Estimates for ideal, clean interfaces

We ran estimated r2SCAN+rVV10 on a film of hexagonal LaGa₂(101̄2) on monoclinic CuAl(112̄) and found that its work of separation is 2.26 J/m².

We ran estimated r2SCAN+rVV10 on Pnnm NiSb2(110) on Pnma LaScO3(100) (remark: this method failed a lab check: work of separation) and found that its work of separation is 0.94 J/m².

We ran estimated r2SCAN+rVV10 on a film of orthorhombic SrSn(111) on orthorhombic Pt₂Ge₃(100) and found that its work of separation is 2.12 J/m².

When a film of cementite-type Cr₃C(011) on rhombohedral RbTmO₂(101̄4) is calculated with estimated r2SCAN+rVV10 (remark: this method failed a lab check: work of separation), the work of separation is 2.03 J/m².

We ran estimated r2SCAN+rVV10 on a film of L12 VIr₃(110) on tetragonal Si₃Ge(110) [diamond structure (100)] (remark: this method failed a lab check: work of separation) and found that its work of separation is 4.24 J/m².

When a film of tetragonal yttrium disilicide (001) on hexagonal niobium disilicide (0001) is calculated with estimated r2SCAN+rVV10, the work of separation is 2.62 J/m².

We ran estimated r2SCAN+rVV10 on a film of hexagonal LaGa₂(0001) on bcc niobium(110) and found that its work of separation is 3.49 J/m².

When Fd-3m HfW2(110) on Im-3m Cr(110) is calculated with estimated r2SCAN+rVV10, the work of separation is 4.6 J/m².

We ran estimated r2SCAN+rVV10 on niobium(110)/zirconia(110) (polar orthorhombic hafnia structure) (remark: this method failed a lab check: a work of adhesion's change between two substrates) and found that its work of separation is 2.14 J/m².

When a film of cubic iron(110) on monoclinic yttrium tantalate (010) is calculated with estimated r2SCAN+rVV10 (remark: this method failed a lab check: work of separation), the work of separation is 1.12 J/m².

We ran estimated r2SCAN+rVV10 on a film of orthorhombic V₃B₄(110) on cubic potassium bromide (100) (remark: this method failed a lab check: work of separation) and found that its work of separation is 0.43 J/m².

When palladium(001)/disilicon dinitride oxide (010) (sinoite type) is calculated with estimated r2SCAN+rVV10 (remark: this method failed its lab check), the work of separation is 2.16 J/m².

When a film of orthorhombic palladium monogermanide (111) on hexagonal nickel arsenide (101̄0) is calculated with estimated r2SCAN+rVV10, the work of separation is 1.68 J/m².

We ran estimated r2SCAN+rVV10 on Zn(0001) on Bi2O3(−101) (bismite structure) (remark: this method failed a lab check: a work of adhesion's change between two substrates) and found that its work of separation is 0.66 J/m².

We ran estimated r2SCAN+rVV10 on Fm-3m Fe3Si(110) on Pna21 ZnGeN2(100) (remark: this method failed a lab check: work of separation) and found that its work of separation is 2.33 J/m².

When a film of cubic cobalt disilicide (110) on rutile cobalt(II) fluoride (110) is calculated with estimated r2SCAN+rVV10 (remark: this method failed a lab check: work of separation), the work of separation is 1.21 J/m².

We ran estimated r2SCAN+rVV10 on Immm V3B4(001) on Fddd TiGe2(111) and found that its work of separation is 3.79 J/m².

When Pm-3m YB6(111) on R-3m Ba3V2O8(0001) is calculated with estimated r2SCAN+rVV10 (remark: this method failed a lab check: work of separation), the work of separation is 0.9 J/m².

We ran estimated r2SCAN+rVV10 on a film of fcc cobalt(110) on tetragonal V₃B₂(201) and found that its work of separation is 4.71 J/m².

When a film of hexagonal vanadium aluminum carbide (0001) on tetragonal tin monoxide (001) is calculated with estimated r2SCAN+rVV10 (remark: this method failed a lab check: work of separation), the work of separation is 1.81 J/m².

When a film of hexagonal zirconium(101̄1) on cubic MgAg(100) is calculated with estimated r2SCAN+rVV10, the work of separation is 2.56 J/m².

When nickel(111)/BaO-ended barium stannate (001) (cubic perovskite type) is calculated with estimated r2SCAN+rVV10 (remark: this method failed a lab check: a work of adhesion's change between two substrates), the work of separation is 0.84 J/m².

We ran estimated r2SCAN+rVV10 on a film of rock-salt thorium monophosphide (100) on tetragonal Sr₄As₂O(001) (remark: this method failed a lab check: work of separation) and found that its work of separation is 0.72 J/m².

When a film of tetragonal tantalum dioxide (101) on tetragonal niobium phosphide (101) is calculated with estimated r2SCAN+rVV10, the work of separation is 1.91 J/m².